Surrogate-model predictions for real and hypothetical materials (not calculations).

ML-r2SCAN+rVV10, from the Fermi surface predicts that Sr₂Al₆BiO [#1] has an average plasma frequency of 3.4 eV.

ML-PBEsol predicts that TiNbSn₂ [#69] has a formation energy of -0.3 eV/atom.

ML-r2SCAN+rVV10 with HSE06 band edges gives Cu₆Sn₅ (001) (C2/c) on top of Pb₃O₄ (100) (Pbam) (remark: this method failed a lab check) a barrier height Φ_Bn of 0.1 eV.

ML-r2SCAN gives the (021) surface of Mg3RuRe2 [Cmmm] a specific surface energy of 1.3 J m⁻².

ML-r2SCAN predicts that the (010) surface of MoAlSiH [#62] has a work function φ of 4.0 eV.

ML-r2SCAN+rVV10 with HSE06 band edges predicts that CaO₂ (001) (I4/mmm) grown on Cu₂HgSiSe₄ (010) (Pmn2₁) has a valence band offset (film relative to the substrate) of -0.9 eV.

ML-r2SCAN gives Al₂(HPO₃)₃ [#176] an optical dielectric constant of 2.5.

ML-r2SCAN gives Ta₂SiC [#164] a shear elastic modulus of 115 GPa.

ML-r2SCAN+rVV10 gives Cu₃Au (111) in contact with LiYF₄ (112) (scheelite type) (remark: this method failed a lab check) a separation work of 0.4 J m⁻².

ML-r2SCAN with HSE06's shift predicts that amorphous W72Si28 oxide (remark: a learned potential made the glass; this method failed a lab check) has a predicted optical band gap E_g from the Tauc plot of 4.1 eV.

ML-DD-RSH-CAM gives Mg on Cd's site in CdZn4Se4S [Imm2] (remark: further charges may be stable) a (0/−1) defect level above the top of the valence band of 3.1 eV.

an ML model of the study of adsorption in HSE06 (starting from r2SCAN's structures) gives the (010) surface of Ba2Sc2Se5 [Cmc21] a sulfur adsorption energy calculated with the HSE06 hybrid functional of 0.0 eV.

ML-r2SCAN predicts that a single zirconium impurity atom in In [#194] has a heat of solution ΔH_sol from the pure element of -0.2 eV.

ML-r2SCAN gives FeIr on amorphous ZrO2 (remark: a learned potential made the glass) an unrelaxed W_ad of 2.2 J m⁻².

ML-r2SCAN predicts that the (211) surface of TiScOs₂ [#225] has a work function φ of 3.8 eV.

ML-r2SCAN gives SrCa2Zr3Ni30 [Pmmm] a plasma energy of 2.9 eV.

ML-r2SCAN with HSE06 band edges predicts that a Cd_Ag center in AgZn₂AlS₄ [#121] (remark: further charges may be stable) has a (+1/0) defect level above the top of the valence band of 3.1 eV.

ML-r2SCAN+rVV10 predicts that melt-quenched amorphous Bi₀.₅Hf₀.₂₇Si₀.₂₃O₁.₇₅ (remark: a learned potential made the glass) has a density ρ of 7.6 g/cm^3.

ML-r2SCAN+rVV10 predicts that IrPtTe₄ in bilayer form (remark: this method failed a lab check) has a work of adhesion (W_ad) of 0.69 J m⁻².

ML-r2SCAN+U and HSE06 gives Ba12Ho3BP4O12 [P21] an optical dielectric constant of 4.9.

ML-PBEsol gives Hf₂Ir₃Al₉ [#25] a predicted band gap of 0.0 eV.

ML-r2SCAN with HSE06 band edges predicts that ZrW2 on Ge(111) (remark: this method failed a lab check) has a barrier height Φ_Bn of 0.5 eV.

ML-r2SCAN+U+rVV10 predicts that the (0001) surface of Zn4NiO4(OH)2 [P-3] has a VBM depth below vacuum of 4.3 eV.

ML-r2SCAN gives amorphous Al₂O₃ with a Ta₃Pd metal gate (remark: a learned potential made the glass) an unrelaxed W_ad of 2.4 J m⁻².